the Bi4InSr4 (210) surface in P-43n, #218 was studied in ML-r2SCAN, where its surface energy γ equals 0.48 J/m^2.
The (1110) surface of GaB4As5 in I-4m2 was studied in ML-r2SCAN, where its surface energy γ equals 1.19 J/m^2.
Within ML-r2SCAN+U, the (001) surface of BaWO2(O2) in P-1 is found to have a surface energy γ of 0.36 J/m^2.
Within ML-r2SCAN+rVV10, the (001) surface of KMg4Sn2Te3Br7 in C2 is found to have a surface energy γ of 0.19 J/m^2.
the F2O2Se (101) surface in Fmm2, #42 was studied in ML-r2SCAN+rVV10, where its surface energy γ equals 0.13 J/m^2.
Within ML-r2SCAN, the O7Po2Y2 (100) surface in Fd-3m, #227 is found to have a surface energy γ of 0.90 J/m^2.
The (100) surface of CoNi4PdB2 in Pmn21 was studied in ML-r2SCAN, where its surface energy γ equals 2.30 J/m^2.
Within ML-r2SCAN, the Co3Mg (0001) surface in P63/mmc, #194 is found to have a surface energy γ of 1.67 J/m^2.
Within ML-r2SCAN, the AuNb3V8 (01-12) surface in P3m1, #156 is found to have a surface energy γ of 2.68 J/m^2.
Within ML-r2SCAN+rVV10, the Br5ClSb2 (10-2) surface in P1, #1 is found to have a surface energy γ of 0.14 J/m^2.
The (10-12) surface of Y2Sc3Al10Ru15 in P-3m1 was studied in ML-PBEsol, where its surface energy γ equals 2.16 J/m^2.
the Rh2Si2Y (001) surface in P4/nmm, #129 was studied in ML-r2SCAN, where its surface energy γ equals 1.81 J/m^2.
the Ag4Mo8Ni35Pd5Zn28 (010) surface in P1, #1 was studied in ML-r2SCAN, where its surface energy γ equals 1.48 J/m^2.
Within ML-r2SCAN+rVV10, the As7Hf3Ni (101) surface in Pnma, #62 is found to have a surface energy γ of 1.32 J/m^2.
Within ML-r2SCAN, the (20-21) surface of Cr5Se3 in P63/mmc is found to have a surface energy γ of 0.47 J/m^2.
Within ML-r2SCAN, the AgCsS3Si (010) surface in Fddd, #70 is found to have a surface energy γ of 0.15 J/m^2.
Within ML-r2SCAN, the (011) surface of ZrTi12Ge2N16 in P21/m is found to have a surface energy γ of 1.40 J/m^2.
Within ML-r2SCAN+rVV10, the Cl4CsLiSr (101) surface in P21/m, #11 is found to have a surface energy γ of 0.27 J/m^2.
Within ML-r2SCAN, the (101) surface of BaSnAs2 in I4/mcm is found to have a surface energy γ of 0.53 J/m^2.
Within ML-r2SCAN, the N2TaZr (01-12) surface in R-3m, #166 is found to have a surface energy γ of 1.75 J/m^2.
the Hg3Na2Zn2 (11-20) surface in R-3m, #166 was studied in ML-r2SCAN+rVV10, where its surface energy γ equals 0.55 J/m^2.
The (001) surface plane of KSnBr3 (potassium tin tribromide) in Pnma, #62 was studied in ML-r2SCAN+rVV10, where its surface energy γ equals 0.21 J/m^2.
Within ML-r2SCAN+rVV10, the CsLa2LiSe4 (110) surface in Cmcm, #63 is found to have a surface energy γ of 0.55 J/m^2.
the CoGeTe (101) surface in P4/nmm, #129 was studied in ML-r2SCAN, where its surface energy γ equals 0.60 J/m^2.